Compound, Space group, Functional, Estimated E_g [eV]
Sc2Cu2Au17, Cmcm, ML-r2SCAN, 0.00